# ML estimates for known or invented materials (not first-principles results)

compound; space group; functional; result
monoclinic Cr2O7Rb2; C2/c, #15; ML-r2SCAN; ⟨ħω_LO⟩ 25.7 meV
orthorhombic F7ScTa; Cmcm, #63; ML-HSE06; predicted minimum direct band gap 2.14 eV